Machine-learning estimates, not calculations

C2/c Ta6S(001) on P6/mmm YGa2(11-20) by ML-predicted r2SCAN+rVV10 → work of separation 3.47 J/m²
cubic Be₂C (111)/orthorhombic Na₂PtO₂ (011) stack by ML-predicted r2SCAN+rVV10 → work of separation 0.77 J/m²